Estimated by a model fitted to DFT

When CoAl (110) [Pm-3m]/TaRu (110) [P4/mmm] is calculated with estimated r2SCAN+rVV10, the ideal work of separation is 4.59 J m-2.
When K (100) [Im-3m]/LaSn3 (110) [Pm-3m] is calculated with estimated r2SCAN+rVV10, the ideal work of separation is 0.88 J m-2.
We ran estimated r2SCAN+rVV10 on P63/mmc Os(10-10) on Fm-3m TiC(100) and found that its ideal work of separation is 3.9 J m-2.
When TaS3 (10-1) [P21/m]/Mo3Ge (110) [Pm-3n] is calculated with estimated r2SCAN+rVV10, the ideal work of separation is 2.33 J m-2.
When NbRh3 (100) [Pm-3m]/YRh2 (111) [Fd-3m] is calculated with estimated r2SCAN+rVV10, the ideal work of separation is 4.03 J m-2.
When NaI (110) [Fm-3m]/ZrO2 (100) [P42/nmc] is calculated with estimated r2SCAN+rVV10, the ideal work of separation is 0.64 J m-2.
We ran estimated r2SCAN+rVV10 on Ni3Si (100) [Pm-3m]/InSe (0001) [P-6m2] (remark: this method failed a lab check: work of separation) and found that its ideal work of separation is 1.52 J m-2.
We ran estimated r2SCAN+rVV10 on MgAu (111) [Pm-3m]/PdSi (101) [Pnma] and found that its ideal work of separation is 2.2 J m-2.